Crystal, Symmetry, Functional, Debye temperature θ_D [K]
orthorhombic NiSrAs2, Cmcm, ML-DFT (r2SCAN), 298
monoclinic Pt3Mn2EuLa7S8, Cm, ML-r2SCAN+rVV10, 252
NaLa8Cu7Sb8Se24, P-1, ML-DFT (r2SCAN), 225
orthorhombic GdC12, Imm2, ML-DFT (r2SCAN), 789
orthorhombic VBaRbS4, Pnma, ML-r2SCAN+rVV10, 206
monoclinic Mn2BaGeO6, C2/c, ML-DFT (r2SCAN), 388
Pa7Ni3, P63mc, ML-DFT (r2SCAN), 188
orthorhombic Ag3Sc2P3O12, C222, ML-DFT (r2SCAN), 436